Approximate values from a learned model for possibly hypothetical materials

We ran ML-DFT (r2SCAN) on Au3Pd7CoGa3Y2Nd8 (space group Fmmm) and found that its reflectivity (633 nm) is 54.8 %.